ML-r2SCAN meta-GGA predicts that the (211) surface of Ag6Zn2Ga3 (P4/mmm) has a surface energy of 0.75 J/m2.